Estimates, from a fitted model

Columns: ML-estimated fundamental band gap [eV]; ML-estimated static dielectric constant ε_s
In₀.₇₉Ga₀.₂₁Sb₀.₇₂As₀.₂₈ | 0.25, 16.1
Ag10Cd2Sb4S13 | 1.85, 19.0
Ag0.9Na0.1GaBr4 | 3.78, 5.7
TaO1.88C0.12F | 3.71, 44.4
Ta₃Br₈ | 0.72, 7.1
CaZn₂C₀.₀₆N₁.₉₄ | 1.90, 20.0
CsBr₀.₈Cl₀.₂ | 7.09, 6.6
LaPTe | 0.61, 21.2
Bi₅O₇F | 2.93, 34.4
TlSb₃Se₂S₈ | 1.69, 33.0
CBr [No. 14] | 3.56, 4.07
Ga₀.₉₂In₀.₀₈P | 2.24, 11.3
Y₄Zr(TeO)₄ | 0.86, 24.0
Pb₀.₆Co₀.₄BiO₂Cl | 2.08, 24.8
K₂Ga₃NaTe₅.₄S₀.₆ | 1.60, 11.6
Rb₅V₄.₂Mn₁.₈AgS₂₇ [No. 159] | 1.25, 9.0
ScAgTe₂ | 0.79, 21.3
FeBr₁.₇₁F₁.₂₉ | 2.11, 8.0
N₀.₉₅O₀.₀₅ | 6.36, 2.87
MgTa2V2Se11 | 0.30, 20.6
K0.6Rb0.4TiAsO5 | 3.24, 16.5
RbNb₃(SeO₆)₂ | 3.46, 32.0
YHoO₃ | 5.82, 17.1
Nd₂MnVO₆ | 0.89, 24.4